Key facts about KSiInS4
• ML-estimated surface electron affinity: 3.1 eV